Calculated results with some random noise added

Task: estimate the approximate HSE06 result for the H-W pair (H_{i}–W_{Hf}) in monoclinic HfO2 (remark: some electrons of W_Hf–H_i(-2) may be the host's own).
Answer: association energy (W_{Hf} (q = -1) + H_{i} (q = -1) ⇌ (W_{Hf}–H_{i}) (q = -2), positive if bound) -0.12 eV

Task: estimate the approximate HSE06 result for vanadium incorporated on the Si sublattice neighboring Ge incorporated on the Si sublattice in 4H-SiC (space group No. 186).
Answer: association energy (neutral defects, positive if bound) 0.77 eV